Surrogate-model predictions

Compound; Symmetry; System; Functional; Remark; Result
rock-salt magnesium oxide; -; (Re_Mg–Sb_Mg) defect complex; ML-estimated hybrid DFT (HSE06); -; E_bind (EF at the VBM, energy cost of separating the pair) -3.1 eV
alpha-quartz silica; -; (Sn_Si–Te_O) defect complex; ML-hybrid DFT (HSE06); shallow levels aren't counted; charge-state transition level (+2/+1) referenced to the VBM 1.22 eV
SnO2; P42/mnm; Ge migration by the interstitial mechanism, rutile, charge 0; surrogate DFT (r2SCAN); -; migration barrier 0.68 eV
zinc-blende ZnTe; -; Si–vacancy pair moving on the Te sublattice, doubly negative; ML-estimated DFT (r2SCAN); -; migration barrier 2.1 eV
NiSi; Pnma; La migration by the vacancy mechanism, orthorhombic, on Si's site, paired with a vacancy of Si; ML-DFT (r2SCAN); -; migration barrier 2.23 eV
zinc-blende SiGe; -; (Cd_Si–Si_i) defect complex, an ordered alloy; ML-hybrid DFT (HSE06); -; E_bind ((Cd_Si-Si_i)^+2 from Cd_Si^0 + Si_i^+2, energy cost of separating the pair) 1.19 eV
alpha-germanium; -; (Ga_Ge–Mn_i) defect complex; ML-estimated hybrid DFT (HSE06); -; E_bind (neutral defects, energy cost of separating the pair) 1.13 eV
2H-tungsten diselenide; P63/mmc; (Fe_W–Sb_W) defect complex; ML-hybrid DFT (HSE06); -; E_bind (EF at the VBM, energy cost of separating the pair) 0.04 eV
wurtzite AlN; P63mc; P on N's site next to Ti on Al's site; surrogate hybrid DFT (HSE06); -; E_bind ((P_N-Ti_Al)^+3 from P_N^+2 + Ti_Al^+1, energy cost of separating the pair) -0.77 eV
cubic diamond (carbon); -; (Na_C–Co_i) defect complex; ML-hybrid DFT (HSE06); -; E_bind ((Na_C-Co_i)^-2 from Na_C^-3 + Co_i^+1, energy cost of separating the pair) 4.85 eV
cubic scandium oxide; -; (Mo_Sc–Sc_O) defect complex; ML-estimated hybrid DFT (HSE06); -; E_bind ((Mo_Sc-Sc_O)^-1 from Mo_Sc^0 + Sc_O^-1, energy cost of separating the pair) 2.34 eV
monoclinic hafnium oxide; -; (La_Hf–N_i) defect complex; ML-estimated hybrid DFT (HSE06); -; E_bind ((La_Hf-N_i)^+1 from La_Hf^-1 + N_i^+2, energy cost of separating the pair) 0.92 eV
cubic boron arsenide; F-43m; (O_As–H_i) defect complex; ML-predicted hybrid DFT (HSE06); -; E_bind (EF at the CBM, energy cost of separating the pair) 1.32 eV
ZrO2; P42/nmc; Mg migration by the vacancy mechanism, tetragonal, on Zr's site, paired with a vacancy of Zr, charge -6; ML-hybrid DFT (HSE06); -; migration barrier 2.72 eV
wurtzite zinc oxide; -; (As_O–Ga_O) defect complex; ML-estimated hybrid DFT (HSE06); -; E_bind ((As_O-Ga_O)^+2 from As_O^+1 + Ga_O^+1, energy cost of separating the pair) 1.91 eV
4H-silicon carbide; -; (Cl_i–N_i) defect complex; ML-predicted hybrid DFT (HSE06); shallow levels aren't counted; charge-state transition level (0/−2) referenced to the VBM 3.13 eV
zircon-type hafnium silicate; -; (F_O–Mg_Si) defect complex; ML-predicted hybrid DFT (HSE06); -; E_bind ((F_O-Mg_Si)^+1 from F_O^+1 + Mg_Si^0, energy cost of separating the pair) 1.3 eV
β-gallium oxide; C2/m; (Sn_Ga–W_Ga) defect complex; ML-estimated hybrid DFT (HSE06); -; E_bind ((Sn_Ga-W_Ga)^+1 from Sn_Ga^+1 + W_Ga^0, energy cost of separating the pair) -0.06 eV
α-alumina; -; (F_O–Be_i) defect complex; ML-hybrid DFT (HSE06); -; E_bind ((F_O-Be_i)^+3 from F_O^+1 + Be_i^+2, energy cost of separating the pair) -0.8 eV
HfZrO4; Pc; Cu on Hf's site next to Y on Zr's site, an ordered alloy; surrogate hybrid DFT (HSE06); shallow levels aren't counted; charge-state transition level (0/−1) referenced to the VBM 0.93 eV
h-boron nitride; P63/mmc; (Mg_B–Fe_i) defect complex; ML-estimated hybrid DFT (HSE06); shallow levels aren't counted; charge-state transition level (0/−1) referenced to the VBM 4.62 eV
AlAs; F-43m; Zr migration by the interstitial mechanism, zinc-blende, charge +1; estimated DFT (r2SCAN); -; migration barrier 2.13 eV
orthorhombic disilicon dinitride oxide; -; Ru_i migration, doubly positive; surrogate DFT (r2SCAN); -; migration barrier 0.88 eV
β-silicon nitride; -; (Hf_Si–V_N) defect complex; estimated hybrid DFT (HSE06); -; E_bind ((Hf_Si-V_N)^-1 from Hf_Si^0 + V_N^-1, energy cost of separating the pair) 2.04 eV
ceria (CeO2); -; (N_O–Si_Ce) defect complex; ML-hybrid DFT (HSE06); -; E_bind (neutral defects, energy cost of separating the pair) 0.57 eV
monoclinic IGZO (InGaZnO4); P2/m; (Ga_Zn–Sr_Zn) defect complex, an ordered alloy; ML-predicted hybrid DFT (HSE06); -; E_bind ((Ga_Zn-Sr_Zn)^+1 from Ga_Zn^+1 + Sr_Zn^0, energy cost of separating the pair) 0.07 eV
diamond cubic silicon; -; (Pd_Si–Pt_Si) defect complex; ML-estimated hybrid DFT (HSE06); shallow levels aren't counted; charge-state transition level (+2/+1) under the CBM 1.08 eV
wurtzite gallium nitride; P63mc; (Cd_Ga–N_i) defect complex; ML-predicted hybrid DFT (HSE06); -; E_bind ((Cd_Ga-N_i)^0 from Cd_Ga^-1 + N_i^+1, energy cost of separating the pair) 0.84 eV
tetragonal strontium titanate; I4/mcm; (Mn_Sr–S_O) defect complex; ML-predicted hybrid DFT (HSE06); shallow levels aren't counted; charge-state transition level (+2/0) referenced to the VBM 1.65 eV
cubic calcium fluoride; -; (Cl_F–Li_i) defect complex; estimated hybrid DFT (HSE06); -; E_bind ((Cl_F-Li_i)^+3 from Cl_F^+2 + Li_i^+1, energy cost of separating the pair) -0.66 eV
fluorite-type cobalt disilicide; -; Zr–vacancy pair moving on the Si sublattice; estimated DFT (r2SCAN); -; migration barrier 2.1 eV
zinc-blende GaAs; F-43m; Cd on Ga's site next to interstitial K; estimated hybrid DFT (HSE06); -; E_bind (EF at midgap, energy cost of separating the pair) 0.44 eV